Calculated results with some random noise added

| Formula | Space group | Case | Functional | Remark | +4/+3 level relative to the VBM [eV] |
|---|---|---|---|---|---|
| monoclinic HfO2 | P21/c | single Al atom replacing Hf directly beside N occupying one O site | approximate HSE06 | Al_Hf–N_O(+4) has rearranged away from the named sites | 0.78 |